Surrogate-model predictions

Within ML-estimated r²SCAN+rVV10, I41/amd Mo2N(101) on F-43m BP(110) (remark: this method failed a lab check: work of separation) is found to have a work of separation of 3.8 J/m².

the Fm3̄m BaS(100)/F4̄3m InSb(100) interface was studied in ML-estimated r²SCAN+rVV10, where its work of separation equals 0.6 J/m².

Within ML-estimated r²SCAN+rVV10, the Im3̄m Mo(100)/Fm3̄m YH₂(111) interface is found to have a work of separation of 2.8 J/m².

Within ML-estimated r²SCAN+rVV10, the R3̄ Mo₃Te₄(101̄1)/Pm3̄m NdZn(100) interface is found to have a work of separation of 2 J/m².

the P4₂/mnm IrO₂(101)/P6₃/mmc LiO(0001) interface was studied in ML-estimated r²SCAN+rVV10 (remark: this method failed a lab check: work of separation), where its work of separation equals 0.8 J/m².

the P6₃/mmc AlTi₄N₃(0001)/P6₃/mmc Ti₂InN(0001) interface was studied in ML-estimated r²SCAN+rVV10, where its work of separation equals 5.2 J/m².

the Immm RbO(011)/P6₃mc GaN(112̄0) interface was studied in ML-estimated r²SCAN+rVV10, where its work of separation equals 0.5 J/m².

the Pmmn Cu₃Al(100)/Cmcm NiB(010) interface was studied in ML-estimated r²SCAN+rVV10, where its work of separation equals 3 J/m².

Fd-3m TiW(110) [bcc (110)] on Pm-3m LuMg(110) was studied in ML-estimated r²SCAN+rVV10, where its work of separation equals 3.1 J/m².

Immm CsS(101) on P42/nmc ZrO2(100) was studied in ML-estimated r²SCAN+rVV10, where its work of separation equals 0.9 J/m².

the Pa3̄ PdAs₂(111)/R3̄m RbYS₂(0001) interface was studied in ML-estimated r²SCAN+rVV10 (remark: this method failed a lab check: work of separation), where its work of separation equals 0.3 J/m².

the P6̄m2 LiPd(101̄0)/I4/mmm Ba₂ZnN₂(101) interface was studied in ML-estimated r²SCAN+rVV10 (remark: this method failed a lab check: work of separation), where its work of separation equals 1 J/m².